{"compound": "C13H17ClN4O", "space_group": "P-1, triclinic", "system": "(-131) facet, from the bulk band edges", "method": "ML-r²SCAN", "ionization potential [eV]": 5.70}
{"compound": "ordered Sr2.25Ca0.75Al4O9", "space_group": "P6_3/mmc, hexagonal", "system": "(0001) facet, from the bulk band edges", "method": "ML-HSE", "ionization potential [eV]": 5.84}
{"compound": "Bi3Ca2InS8", "space_group": "C2/m, monoclinic", "system": "(31-1) facet, from the bulk band edges", "method": "ML-HSE", "ionization potential [eV]": 5.55}
{"compound": "LaMoN3", "space_group": "C2/c", "system": "(100) surface, from the bulk band edges", "method": "ML-HSE", "ionization potential [eV]": 5.82}
{"compound": "Ca3P4", "space_group": "Fdd2, orthorhombic", "system": "(100) facet, from the bulk band edges", "method": "ML-r²SCAN+rVV10", "ionization potential [eV]": 4.12}
{"compound": "LaTaO4", "space_group": "P21/c", "system": "(11-1) surface, from the bulk band edges", "method": "ML-r²SCAN", "ionization potential [eV]": 6.91}
{"compound": "aluminum tantalate (AlTaO4)", "space_group": "P2/c, monoclinic", "system": "(11-1) facet, from the bulk band edges", "method": "ML-HSE", "ionization potential [eV]": 8.71}
{"compound": "Bi4CrO12W", "space_group": "P1, triclinic", "system": "(01-1) facet, from the bulk band edges", "method": "ML-HSE", "ionization potential [eV]": 7.49}
{"compound": "BiFMnSr", "space_group": "P4_2/mcm, tetragonal", "system": "(001) facet, from the bulk band edges", "method": "ML-HSE", "ionization potential [eV]": 3.92}
{"compound": "spinel CrGeLiO4", "space_group": "Imma, orthorhombic", "system": "(011) facet, from the bulk band edges", "method": "ML-HSE", "ionization potential [eV]": 6.05}
{"compound": "Ga6GeTe10", "space_group": "R-3m", "system": "(0001) surface, from the bulk band edges", "method": "ML-r²SCAN+rVV10", "ionization potential [eV]": 5.16}
{"compound": "GdKNaNbO5", "space_group": "P4/nmm, tetragonal", "system": "(001) facet, from the bulk band edges", "method": "ML-HSE", "ionization potential [eV]": 4.77}
{"compound": "ThTi2O6", "space_group": "C2/c", "system": "(111) surface, from the bulk band edges", "method": "ML-HSE", "ionization potential [eV]": 7.91}
{"compound": "CaGe2O4", "space_group": "Imma", "system": "(011) surface, from the bulk band edges", "method": "ML-r²SCAN", "ionization potential [eV]": 3.93}
{"compound": "As4La2O9", "space_group": "P-1, triclinic", "system": "(01-1) facet, from the bulk band edges", "method": "ML-HSE", "ionization potential [eV]": 6.43}
{"compound": "GeNiO6Te", "space_group": "P-31c, trigonal", "system": "(10-13) facet, from the bulk band edges", "method": "ML-r²SCAN+U", "ionization potential [eV]": 8.22}
{"compound": "LaScSe6Y2", "space_group": "R3, rhombohedral", "system": "(11-23) facet, from the bulk band edges", "method": "ML-HSE", "ionization potential [eV]": 6.15}
{"compound": "FeNa3S3", "space_group": "C2/c, monoclinic", "system": "(11-1) facet, from the bulk band edges", "method": "ML-r²SCAN", "ionization potential [eV]": 4.48}
{"compound": "RbAlH4", "space_group": "I41/a", "system": "(112) surface, from the bulk band edges", "method": "ML-HSE", "ionization potential [eV]": 7.04}
{"compound": "gallium phosphide (GaP)", "space_group": "P6_3mc, hexagonal", "system": "(11-20) facet, from the bulk band edges", "method": "ML-HSE", "ionization potential [eV]": 5.59}
{"compound": "B2Li2Se5", "space_group": "C2/c, monoclinic", "system": "(31-1) facet, from the bulk band edges", "method": "ML-HSE", "ionization potential [eV]": 5.77}
{"compound": "MnS8TaTl6", "space_group": "P-43m, cubic", "system": "(210) facet, from the bulk band edges", "method": "ML-HSE", "ionization potential [eV]": 5.40}
{"compound": "BiZn2VO6", "space_group": "P-1", "system": "(100) surface, from the bulk band edges", "method": "ML-r²SCAN", "ionization potential [eV]": 6.66}
{"compound": "MgO4TiZn", "space_group": "Imma, orthorhombic", "system": "(101) facet, from the bulk band edges", "method": "ML-HSE", "ionization potential [eV]": 5.51}
{"compound": "LiThBiTe", "space_group": "P-3m1", "system": "(01-12) surface, from the bulk band edges", "method": "ML-r²SCAN+rVV10", "ionization potential [eV]": 4.50}
{"compound": "indium arsenate (InAsO4)", "space_group": "C2/c, monoclinic", "system": "(10-1) facet, from the bulk band edges", "method": "ML-HSE", "ionization potential [eV]": 9.20}
{"compound": "LaHfSbO5", "space_group": "P4/mmm", "system": "(110) surface, from the bulk band edges", "method": "ML-HSE", "ionization potential [eV]": 5.92}
{"compound": "Ba2SnS3F2", "space_group": "Pnma", "system": "(210) surface, from the bulk band edges", "method": "ML-r²SCAN", "ionization potential [eV]": 5.55}
{"compound": "CrF6GaTl", "space_group": "P312, trigonal", "system": "(11-20) facet, from the bulk band edges", "method": "ML-HSE", "ionization potential [eV]": 6.64}
{"compound": "B2Be2O5", "space_group": "Cc, monoclinic", "system": "(010) facet, from the bulk band edges", "method": "ML-r²SCAN", "ionization potential [eV]": 7.86}
{"compound": "Cl6KTl2Y", "space_group": "P2_1/c, monoclinic", "system": "(010) facet, from the bulk band edges", "method": "ML-r²SCAN+rVV10", "ionization potential [eV]": 7.04}
{"compound": "RhPO4", "space_group": "I41md", "system": "(100) surface, from the bulk band edges", "method": "ML-HSE", "ionization potential [eV]": 7.67}